# Values estimated by a neural network for known or invented materials

According to ML-HSE, an orthorhombic Br1 Cl20 Cs9 Th2(101) slab (Pnnm) (from the bulk band edges) has a VBM depth below vacuum of 7.01 eV.
At the ML-r²SCAN level, the (010) surface of NeK9Tl3P8 (Pc) (from the bulk band edges) shows a VBM depth below vacuum of 2.50 eV.